Machine-learning estimates, not calculations

Calculations on a Fe–Sc defect pair (Fe_Si–Sc_Si) in 4H-SiC with surrogate HSE06 yield a pair binding energy for neutral defects (> 0 is attractive) of 0.64 eV.
With ML-estimated HSE06, we obtain for a Na–H defect pair (Na_Ga–H_i) in beta-Ga2O3 a pair binding energy for neutral defects (> 0 is attractive) of 4.17 eV.